Estimates, from a fitted model

For each compound: ML-estimated band-gap energy [electron volts]; ML-estimated volume per atom [Å³]; ML-estimated static dielectric constant; ML-estimated compression modulus [GPa]; ML-estimated heat of formation [eV/atom]
Sc2Sn3GeB12Te22 is 0.8, 25.1, 17.6, 32.0, -0.18
Cd0.92Bi0.08O [Fm-3m, no. 225] is 2.6, 13.56, 21.4, 140, -1.3
RbEr2SbS7 is 2.2, 25.4, 13.4, 33.0, -1.4
K0.99Cs0.01GaH4 [Pnma, no. 62] is 6.1, 15.59, 5.5, 10.9, -0.22
K4PdNb2S0.72O7.28 [P-1] is 2.0, 17.08, 9.9, 51, -2.2
BaNaF3 is 10.1, 15.58, 11.2, 55, -3.7
In0.97Ga0.03As is 0.43, 27.7, 15.1, 59, -0.29
Co3.21GaSn1.79O7 is 2.1, 12.05, 13.9, 129, -1.6
MgPb2(CO)6 is 3.3, 13.05, 12.2, 54, -1.0
NdAsSe2.92N0.08 is 1.2, 25.0, 22.6, 49.1, -1.1
EuGeAsS5 is 2.0, 23.6, 13.5, 34.4, -0.9
YSc3Fe4O12 is 2.0, 10.88, 26.5, 188, -2.8
Ca3Se2Cl2 [I213] is 4.0, 26.5, 9.1, 40.7, -2.4
Ba3Sn0.1Bi2.9Se8 is 0.9, 30.9, 61, 38.9, -1.2
Cr6FeHg3Te13 is 0.20, 26.9, 20.0, 53, -0.32
P5Ga2Pd2 is 0.9, 17.42, 16.7, 109, -0.49